Estimated by a model fitted to DFT

{"formula": "tetragonal Nb3Si2(100) covered by η′-Cu6Sn5(100)", "xc": "estimated r2SCAN+rVV10", "work of separation per unit area [J/m^2]": 2.8}
{"formula": "film of CuAu(101) on B-terminated MgB2(0001) (aluminium diboride type)", "xc": "estimated r2SCAN+rVV10", "remark": "this method has passed no lab check, and failed one on pairs that react", "interface separation energy [J/m^2]": 3.2}
{"formula": "rhombohedral Ti5Al2C3(0001) covered by tetragonal Cr5B3(101)", "xc": "estimated r2SCAN+rVV10", "work of separation per unit area [J/m^2]": 5.2}
{"formula": "Fm-3m ThN(111) on F-43m SiC(100)", "xc": "estimated r2SCAN+rVV10", "remark": "this method failed a lab check: work of separation", "work of separation per unit area [J/m^2]": 5.3}
{"formula": "tetragonal Na2HgO2(110) covered by cubic V3Si(110)", "xc": "estimated r2SCAN+rVV10", "remark": "this method failed a lab check: work of separation", "work of separation per unit area [J/m^2]": 3.6}
{"formula": "trigonal Sb2Te(0001) covered by α-Ga(001)", "xc": "estimated r2SCAN+rVV10", "work of separation per unit area [J/m^2]": 0.7}
{"formula": "I41/amd TiO2(112) on Fm-3m KF(100)", "xc": "estimated r2SCAN+rVV10", "work of separation per unit area [J/m^2]": 0.4}
{"formula": "orthorhombic LaGaO3(001) covered by C15 ZrW2(110)", "xc": "estimated r2SCAN+rVV10", "remark": "this method failed a lab check: work of separation", "work of separation per unit area [J/m^2]": 3.1}
{"formula": "SiO2(101) [I-42d] covered by trigonal Mg4Ta2O9(0001)", "xc": "estimated r2SCAN+rVV10", "work of separation per unit area [J/m^2]": 1.5}
{"formula": "fcc Au(100) covered by fcc Pb(111)", "xc": "estimated r2SCAN+rVV10", "work of separation per unit area [J/m^2]": 1.9}
{"formula": "L21 Co2FeAl(100) covered by cubic TmMg(100)", "xc": "estimated r2SCAN+rVV10", "work of separation per unit area [J/m^2]": 3.6}
{"formula": "α-Mg3Sb2(10-11) covered by trigonal SrMg2Sb2(0001)", "xc": "estimated r2SCAN+rVV10", "work of separation per unit area [J/m^2]": 0.9}
{"formula": "orthorhombic K2PtS2(011) covered by hexagonal Ti2InN(0001)", "xc": "estimated r2SCAN+rVV10", "remark": "this method failed a lab check: work of separation", "work of separation per unit area [J/m^2]": 2.1}
{"formula": "perovskite YScO3(110) covered by B2 YAg(110)", "xc": "estimated r2SCAN+rVV10", "remark": "this method failed a lab check: work of separation", "work of separation per unit area [J/m^2]": 1.8}
{"formula": "Fm-3m Pt(100) on R-3m PtCoO2(11-20)", "xc": "estimated r2SCAN+rVV10", "work of separation per unit area [J/m^2]": 2.7}
{"formula": "cubic Tl2PtCl6(111) covered by tetragonal Ti2N(110)", "xc": "estimated r2SCAN+rVV10", "remark": "this method failed a lab check: work of separation", "work of separation per unit area [J/m^2]": 2.7}
{"formula": "B27-TiB(101) covered by hexagonal Mg(10-10)", "xc": "estimated r2SCAN+rVV10", "work of separation per unit area [J/m^2]": 2.5}
{"formula": "In(101) on Ru-ended RuSi(111) (caesium chloride structure)", "xc": "estimated r2SCAN+rVV10", "remark": "this method has passed no lab check, and failed one on pairs that react", "interface separation energy [J/m^2]": 2.5}
{"formula": "film of Cu3Au(111) on V-terminated SrVO3(001) (cubic perovskite type)", "xc": "estimated r2SCAN+rVV10", "remark": "this method has passed no lab check, and failed one on pairs that react", "interface separation energy [J/m^2]": 1.2}
{"formula": "CsCl-type TbZn(111) covered by hexagonal Sr(0001)", "xc": "estimated r2SCAN+rVV10", "work of separation per unit area [J/m^2]": 1.4}
{"formula": "antiperovskite K3OI(100) covered by orthorhombic Ni2Ge(100)", "xc": "estimated r2SCAN+rVV10", "remark": "this method failed a lab check: work of separation", "work of separation per unit area [J/m^2]": 1.6}
{"formula": "P63mc CuI(10-10) on Fm-3m Li2O(111)", "xc": "estimated r2SCAN+rVV10", "work of separation per unit area [J/m^2]": 0.2}
{"formula": "orthorhombic Ru2Si(100) covered by cubic TbHg(110)", "xc": "estimated r2SCAN+rVV10", "work of separation per unit area [J/m^2]": 3.7}
{"formula": "Pmc21 AlGaN2(010) [wurtzite (10-10)] on Fm-3m K2S(111)", "xc": "estimated r2SCAN+rVV10", "work of separation per unit area [J/m^2]": 0.7}